Predictions of a model fitted to DFT for materials that may not exist (not simulated directly):

[ML-DFT-r2SCAN] ordered Ba0.5Ca0.5Al10O16 in P1, #1: mean linear CTE at room temperature = 5.7 ×10⁻⁶ K⁻¹